Estimates for ideal, clean interfaces

antiperovskite Ti3AlN (100)/orthorhombic NiSi (011) junction by ML-predicted r²SCAN+rVV10 => ideal work of separation (W_sep) 2.94 J/m^2
hexagonal TiSe (10-10)/cubic RbCl (110) junction by ML-predicted r²SCAN+rVV10 (remark: this method failed a lab check: work of separation) => ideal work of separation (W_sep) 0.31 J/m^2
hexagonal YGa2 (0001)/cubic SrS (100) junction by ML-predicted r²SCAN+rVV10 (remark: this method failed a lab check: work of separation) => ideal work of separation (W_sep) 0.75 J/m^2
La (111)/TaN-terminated tungsten carbide-structured TaN (10−11) interface by ML-predicted r²SCAN+rVV10 (remark: this method has passed no lab check, and failed one on pairs that react) => separation work 3.2 J/m^2
tetragonal HfH2 (101)/chalcopyrite MgGeP2 (110) junction by ML-predicted r²SCAN+rVV10 (remark: this method failed a lab check: work of separation) => ideal work of separation (W_sep) 1.58 J/m^2
tetragonal NbPd3 (101)/orthorhombic AuSn4 (010) junction by ML-predicted r²SCAN+rVV10 => ideal work of separation (W_sep) 2.83 J/m^2
tetragonal Ba2PbO4 (112)/hexagonal LiO (0001) junction by ML-predicted r²SCAN+rVV10 => ideal work of separation (W_sep) 0.85 J/m^2
C15 YNi2 (100)/tetragonal K2PtCl4 (001) junction by ML-predicted r²SCAN+rVV10 (remark: this method failed a lab check: work of separation) => ideal work of separation (W_sep) 2.06 J/m^2
tetragonal Ca4As2O (001)/rhombohedral CrBr3 (0001) junction by ML-predicted r²SCAN+rVV10 => ideal work of separation (W_sep) 0.35 J/m^2
hexagonal Pt2Ge (10-10)/ε-Cu15Si4 (100) junction by ML-predicted r²SCAN+rVV10 => ideal work of separation (W_sep) 3.16 J/m^2
WC-type ZrTe (10-11)/orthorhombic GeAsSe (001) junction by ML-predicted r²SCAN+rVV10 (remark: this method failed a lab check: work of separation) => ideal work of separation (W_sep) 1.41 J/m^2
Fm-3m CoSi2(110) on Fm-3m Pd(110) by ML-predicted r²SCAN+rVV10 => ideal work of separation (W_sep) 4.18 J/m^2
C15 MgCu2 (110)/tetragonal Ca2ZnN2 (001) junction by ML-predicted r²SCAN+rVV10 (remark: this method failed a lab check: work of separation) => ideal work of separation (W_sep) 1.99 J/m^2
I4/mmm VNi3(101) on P63/mmc Re(0001) by ML-predicted r²SCAN+rVV10 => ideal work of separation (W_sep) 5.29 J/m^2
cubic YZn (100)/cubic ZrN (100) junction by ML-predicted r²SCAN+rVV10 => ideal work of separation (W_sep) 2.13 J/m^2
TiAl (101)/MgB2 (10−11) interface by ML-predicted r²SCAN+rVV10 (remark: this method has passed no lab check, and failed one on pairs that react) => separation work 3.4 J/m^2
orthorhombic Pd3S (110)/hexagonal Pd2Ge (11-21) junction by ML-predicted r²SCAN+rVV10 => ideal work of separation (W_sep) 2.58 J/m^2
hexagonal Nb5N6 (0001)/cubic HoTl (111) junction by ML-predicted r²SCAN+rVV10 => ideal work of separation (W_sep) 3.14 J/m^2
Ir(111) on Ga2O3(11−20) (corundum structure) by ML-predicted r²SCAN+rVV10 (remark: this method failed a lab check: a work of adhesion's change between two substrates) => separation work 1.85 J/m^2
orthorhombic Co2Si (001)/trigonal SrMg2Bi2 (10-11) junction by ML-predicted r²SCAN+rVV10 (remark: this method failed a lab check: work of separation) => ideal work of separation (W_sep) 1.39 J/m^2
P4/mmm FeNi(101) on P63/mmc Hf(10-10) by ML-predicted r²SCAN+rVV10 => ideal work of separation (W_sep) 4.03 J/m^2
bcc Cr (100)/cubic Li2Se (110) junction by ML-predicted r²SCAN+rVV10 (remark: this method failed a lab check: work of separation) => ideal work of separation (W_sep) 0.91 J/m^2
body-centered tetragonal In (110)/orthorhombic AuSn4 (001) junction by ML-predicted r²SCAN+rVV10 => ideal work of separation (W_sep) 1.08 J/m^2
β-Mo2N (100)/wurtz-stannite Cu2HgSiSe4 (010) junction by ML-predicted r²SCAN+rVV10 (remark: this method failed a lab check: work of separation) => ideal work of separation (W_sep) 1.52 J/m^2